{"compound": "magnesium mercury oxide Mg3HgO4", "space_group": "P-43m", "system": "O on the Hg site", "method": "ML-HSE06 hybrid DFT", "remark": "further charges may be stable", "(0/+) thermodynamic transition level above the valence band edge [eV]": 1.03}